Machine-learning estimates, not calculations

formula; theory; remark; work of separation [J/m²]
film of VIr3(100) on zinc monoarsenide (010); ML-r²SCAN+rVV10; this method failed a lab check: work of separation; 3.02
film of LaMg3(111) on cesium azide (110); ML-r²SCAN+rVV10; this method failed a lab check: work of separation; 0.5
film of chrome carbide (001) on CaGeN2(001); ML-r²SCAN+rVV10; this method failed a lab check: work of separation; 3.77
P63/mmc Ti2AlC(0001) on P63/mmc V2GaC(0001); ML-r²SCAN+rVV10; -; 5.4
film of platinum manganese (101) on ZrIr3(111); ML-r²SCAN+rVV10; -; 4.69
film of molybdenum(111) on aluminum arsenide (110); ML-r²SCAN+rVV10; this method failed a lab check: work of separation; 2.88
film of arsenic(0001) on CaZnF4(112); ML-r²SCAN+rVV10; this method failed a lab check: work of separation; 0.44
Pm-3m AuZn(111) on Pa-3 FeS2(100); ML-r²SCAN+rVV10; this method failed a lab check: work of separation; 1.19
C2/m Nb6C5(11-1) on R-3m PdCoO2(0001); ML-r²SCAN+rVV10; -; 4.46
film of hexagonal copper aluminum oxide (10-10) on ruthenium diphosphide (101); ML-r²SCAN+rVV10; -; 1.06
film of ruthenium dioxide (110) on potassium iodide (100); ML-r²SCAN+rVV10; this method failed a lab check: work of separation; 0.59
film of Ti2InN(0001) on Pd3S(111); ML-r²SCAN+rVV10; -; 4.73
film of copper dialuminide (211) on aluminum antimonide (110); ML-r²SCAN+rVV10; this method failed a lab check: work of separation; 1.2
Fm-3m SrS(100) on Immm Na2PtO2(010); ML-r²SCAN+rVV10; -; 0.67
rhodium(001) coating on tantalum carbide (001); ML-r²SCAN+rVV10; this method has passed no lab check, and failed one on pairs that react; 4.05
P4/mmm MnPt(110) on I4/mcm W5Si3(100); ML-r²SCAN+rVV10; -; 3.02
Fm-3m Rb2O(110) on F-43m SiGe(110); ML-r²SCAN+rVV10; -; 1.36
film of titanium trialuminide (112) on LaAsTe(001); ML-r²SCAN+rVV10; this method failed a lab check: work of separation; 1.18
NiAl(110) on Mo2C(110) (ζ-Fe2N structure); ML-r²SCAN+rVV10; this method has passed no lab check, and failed one on pairs that react; 3.4
film of TiW(100) [bcc (100)] on Nb2B3(010); ML-r²SCAN+rVV10; -; 6.25
film of sodium selenide (111) on lanthanum oxyfluoride (100); ML-r²SCAN+rVV10; -; 0.81
palladium(111) coating on zirconium nitride (110); ML-r²SCAN+rVV10; this method has passed no lab check, and failed one on pairs that react; 3.82
film of tungsten mononitride (10-10) on rhombohedral indium monoselenide (0001); ML-r²SCAN+rVV10; this method failed a lab check: work of separation; 0.33
film of Pt3Si(10-1) on Bi2Al4O9(010); ML-r²SCAN+rVV10; this method failed a lab check: work of separation; 1.13